Throughout this document, values are a machine-learned model's estimates of what the named functional would produce, not calculations or measurements. Some random noise has been added.

Based on surrogate r2SCAN meta-GGA, the dopant segregation energy for substitutional nitrogen in the interfacial region of PdGa/Si(111) (remark: an idealized interface) is estimated at -2.5 eV.
Within the surrogate HSE06 hybrid DFT approximation, the association energy for neutral pair from neutral constituents (positive means attraction) for Cu on Al's site next to La on Al's site in zinc-blende AlAs (F-43m) takes the value about 0.6 eV.
Going by surrogate HSE06 hybrid DFT, the total binding energy (energy released on assembling the neutral cluster from isolated neutral defects) for the vacancy-dopant cluster SbBV in diamond cubic Si (Fd-3m) should be 2.2 eV.
Question: For an aluminum–vacancy defect pair (Alᵢ–V(P)) in zinc blende indium(III) phosphide, what is the binding energy Eb (> 0 is attractive) for neutral defects in surrogate HSE06 hybrid DFT? Answer: 2.3 eV.
Surrogate HSE06 hybrid DFT association energy (neutral defects, energy released on pairing) for a defect pair of an O interstitial and C substituting for Se in 2H-Se$_2$W (P6$_3$/mmc, hexagonal): 1.8 eV.
As for boron at a site normally held by Si at the NbPt₂ (relaxed from COD 1523673)/SiGe(110) interface (remark: an idealized interface), the dopant segregation energy (best interface site relative to the semiconductor interior, negative if the interface is preferred) with surrogate r2SCAN meta-GGA comes out at about -0.79 eV.
In the case of beryllium occupying one Si site at the interface of SiGe(001) with an overlayer of LaSi (remark: an idealized interface), the interfacial segregation energy from surrogate r2SCAN meta-GGA is -0.8 eV.
Going by surrogate HSE06 hybrid DFT, the binding energy (> 0 is attractive) for neutral defects for the S<sub>Ge</sub>-Ta<sub>Ge</sub> associate in α-germanium should be 1.9 eV.
The surrogate r2SCAN meta-GGA functional places the segregation energy (negative when the best interface site is more stable than a site inside the semiconductor) for the Rh₂Ge/SiGe(001) interface with the gold interstitial (remark: an idealized interface) at -2.1 eV.
The surrogate HSE06 hybrid DFT functional places the Eb (positive = bound) for neutral defects for a Bi_{Ge}-B_{i} pair in zinc-blende SiGe (alloy in an ordered configuration) at 0.48 eV.
Modelling the complex formed by a Hf dopant on a Zn site and an interstitial W atom in ZnSe with surrogate HSE06 hybrid DFT, one finds that the complex binding energy (isolated defects minus complex) for neutral defects is about 1.5 eV.
If surrogate r2SCAN meta-GGA is used for substitutional boron on the Si site at the boundary between Si(001) and a film of CuTe (remark: an idealized interface), the resulting interface segregation energy is -0.99 eV.
When an interface holding boron at a dose of 7.6e14 cm^-2 between Mo(110) and La₂SiO₅(100) (remark: not checked against measurements) is treated with surrogate r2SCAN meta-GGA, the relaxed film-substrate work of separation is 0.8 J/m².
For the Au_{i}-Cl_{i} complex in tetragonal strontium titanate, the binding energy (positive if they attract) (between neutral defects) at the surrogate HSE06 hybrid DFT level of theory is 1.8 eV.
For the F_i–Cu_Ge center in germanium, surrogate HSE06 hybrid DFT gives the binding energy of the complex (isolated defects minus complex) for neutral pair from neutral constituents as 0.9 eV.
The binding energy for neutral pair from neutral constituents (isolated defects minus complex) obtained with surrogate HSE06 hybrid DFT for the complex formed by an aluminum substitutional on germanium and a boron substitutional on silicon in zinc-blende Si₀.₅Ge₀.₅ (ordered alloy phase) is 0.40 eV.
